A fitted model's guesses for known or invented materials (not simulated directly):

Formula	Space group	System	Functional	Remark	Result
Ti3In4Ga2	#193	(10-10)-oriented surface	ML-r2SCAN	-	γ_surf 1.03 J/m^2
Cd2RuCl6	#148	-	ML-r²SCAN+rVV10	-	effective mass of holes 6.8 m₀
amorphous Si–B–H (13 at.% Si, 66 at.% B and 21 at.% H, mass density 2.446 g cm⁻³)	-	-	ML-r²SCAN+rVV10	a learned potential made the glass	Young's modulus (Y) 261 GPa
amorphous Na0.57Si0.43O1.145	-	-	ML-r²SCAN with HSE06's shift	a learned potential made the glass; this method failed a lab check	predicted Tauc gap 5.07 eV
GdGa2	#225	(331)-oriented surface	ML-r2SCAN	-	E_vac − E_F 3.80 eV
amorphous Sr0.7Ga0.3O1.15 on 4H-SiC	-	-	ML-r²SCAN with hybrid band edges	a learned potential made the glass; this method failed a lab check	electron tunneling barrier -0.33 eV
amorphous As2Se5Sb4S89	-	-	an ML model of a learned potential	-	mass density 2.31 g/cm³
interface of PbSn0.25Zr0.75O3 with sodium niobate on a (001) SrTiO3 substrate	-	-	an ML model of a dielectric-dependent hybrid with spin–orbit coupling	this method failed a lab check	VBM of the first layer relative to the second layer 0.94 eV
Zr5Si2Ni	I4/mcm	-	ML-r2SCAN	-	ΔE_f -0.63 eV atom⁻¹
Fm-3m Ag(111) on P42/mnm RuO2(100)	-	-	ML-r²SCAN+rVV10	this method failed a lab check	work of interfacial separation 1.25 J/m^2
NaBiF4	#123	(101)-oriented surface	ML-r2SCAN	-	ionization potential (IP) 7.45 eV
Ba2Co3N2	#64	-	ML-r2SCAN	-	predicted band gap 0.00 eV
Hg2SiO4	Pnma	-	ML-r2SCAN	-	bulk modulus K 67 GPa
zirconium nitride (100)/1L-arsenene junction	-	-	ML-r²SCAN+rVV10	-	work of separation without relaxation 1.34 J/m^2
FeGa(BO3)2	R-3	-	ML-r²SCAN+U	-	electron band mass 20.1 m₀
SrYMgTaO6	#7	-	ML-r2SCAN	-	predicted band gap 4.86 eV
α-Ga2O3(0001)/La5Si3 interface	-	-	ML-r2SCAN	-	specific interface energy γ_i -4.37 J/m^2
Na5WO6	#189	(21-31)-oriented surface	ML-r2SCAN	-	γ_surf 0.53 J/m^2
ScLiTe2	#113	(001)-oriented surface	ML-r²SCAN+rVV10	-	γ_surf 0.49 J/m^2
lead(111)/1L-Sb2Te3 junction	-	-	ML-r²SCAN+rVV10	-	work of separation without relaxation 0.45 J/m^2
amorphous Sn79S21 oxide	-	-	ML-r²SCAN with HSE06's shift	a learned potential made the glass; this method failed a lab check	predicted Tauc gap 2.80 eV
amorphous B49La41Si10 oxynitride with 23% N	-	-	ML-r²SCAN with HSE06's shift	a learned potential made the glass; this method failed a lab check	predicted Tauc gap 4.58 eV
NaCuPaSe3	#63	Cu vacancy diffusion, ion charge: 1, path: the easiest	ML-HSE06 on a learned potential's paths	-	activation energy for migration 0.99 eV
ordered TiGe0.75Si0.25	#11	(001)-oriented surface	ML-r2SCAN	-	E_vac − E_F 4.17 eV